Surrogate-model predictions

Compound & Symmetry & System & Theory & Result \\
\hline
Sc2O3 & Ia-3 & Mn on the Sc site paired with a Sc vacancy, q = -3, bixbyite & ML-r2SCAN & kinetic barrier to long-range diffusion 2.26 eV \\
BeO & P63mc & interstitial Re diffusion, wurtzite, charge 0 & ML-estimated HSE06 & migration barrier 1.47 eV \\
ZnTe & F-43m & F migration by the vacancy mechanism, zinc-blende, on Te's site, paired with a vacancy of Te, charge +3 & surrogate HSE06 & migration energy 1.36 eV \\
GaP & F-43m & +2 state of Re in interstitial configuration, zinc-blende & ML-predicted r2SCAN & migration barrier 1.33 eV \\